compound & functional & remark & formation energy [eV/atom] \\
\hline
glassy Te–Mg–Al–O (18.2 at.% Te, 15.8 at.% Mg, 5.5 at.% Al and 60.5 at.% O) & ML-DFT-r2SCAN & a learned potential made the glass & -2.17 \\
amorphous As47Ta34Y10La9 oxynitride with 29% N & ML-DFT-r2SCAN & a learned potential made the glass & -2.11 \\
glassy Si–Mg–Ti–O (21.2 at.% Si, 13.6 at.% Mg, 3 at.% Ti and 62.1 at.% O) & ML-DFT-r2SCAN & a learned potential made the glass & -2.94 \\
glassy Al–Si–Sc–O (13.5 at.% Al, 12.4 at.% Si, 11.6 at.% Sc and 62.5 at.% O) & ML-DFT-r2SCAN & a learned potential made the glass & -3.22 \\
glassy Si–Ta–Ti–O (20.2 at.% Si, 8 at.% Ta, 3.8 at.% Ti and 68 at.% O) & ML-DFT-r2SCAN & a learned potential made the glass & -2.94 \\
amorphous Si23As4Te73 & ML-r2SCAN+D3 & a learned potential made the glass & 0.05 \\
glassy Si–Y–Al–O–N (22.1 at.% Si, 13.3 at.% Y, 1.5 at.% Al, 56.8 at.% O and 6.3 at.% N) & ML-DFT-r2SCAN & a learned potential made the glass & -3.04 \\
amorphous Si58Ta22Al20 oxynitride with 12% N & ML-DFT-r2SCAN & a learned potential made the glass & -2.67 \\
amorphous Si85Al8Sc7 oxynitride with 9% N & ML-DFT-r2SCAN & a learned potential made the glass & -2.76 \\
glassy GeBTe (atomic ratio Ge:B:Te = 15:24:61) & ML-r2SCAN+D3 & a learned potential made the glass & -0.07 \\
amorphous Si86La14 oxide & ML-DFT-r2SCAN & a learned potential made the glass & -3.03 \\
amorphous Sb96Al4 oxide & ML-DFT-r2SCAN & a learned potential made the glass & -1.81 \\
glassy AsSeS (atomic ratio As:Se:S = 24:43:33) & ML-r2SCAN+D3 & a learned potential made the glass & 0.01 \\
glassy Y–Si–Al–Ti–O–N (16.4 at.% Y, 13.5 at.% Si, 8.2 at.% Al, 2.9 at.% Ti, 37.8 at.% O and 21.2 at.% N) & ML-DFT-r2SCAN & a learned potential made the glass & -2.63 \\
glassy Y–Sr–Si–O (33.7 at.% Y, 4.9 at.% Sr, 2 at.% Si and 59.4 at.% O) & ML-DFT-r2SCAN & a learned potential made the glass & -3.46 \\
amorphous Si44Al33Sc23 oxide & ML-DFT-r2SCAN & a learned potential made the glass & -3.15 \\
glassy SiAsS (atomic ratio Si:As:S = 18:25:57) & ML-r2SCAN+D3 & a learned potential made the glass & -0.35 \\
glassy SiTeS (atomic ratio Si:Te:S = 15:44:41) & ML-r2SCAN+D3 & a learned potential made the glass & -0.24 \\
glassy SiAsS (atomic ratio Si:As:S = 3:9:88) & ML-r2SCAN+D3 & a learned potential made the glass & -0.04 \\
glassy GaSe (atomic ratio Ga:Se = 33:67) & ML-r2SCAN+D3 & a learned potential made the glass & -0.46 \\
amorphous Si65Ta19Al16 oxynitride with 17% N & ML-DFT-r2SCAN & a learned potential made the glass & -2.55 \\
glassy GeAsSbTeS (atomic ratio Ge:As:Sb:Te:S = 22:14:20:32:12) & ML-r2SCAN+D3 & a learned potential made the glass & 0.02 \\
glassy Ta–Si–Y–O–N (14.9 at.% Ta, 14.1 at.% Si, 6.4 at.% Y, 44 at.% O and 20.7 at.% N) & ML-DFT-r2SCAN & a learned potential made the glass & -2.41 \\
glassy Si–Sc–Y–Ti–O (15.2 at.% Si, 9.7 at.% Sc, 6.9 at.% Y, 4.3 at.% Ti and 63.9 at.% O) & ML-DFT-r2SCAN & a learned potential made the glass & -3.31 \\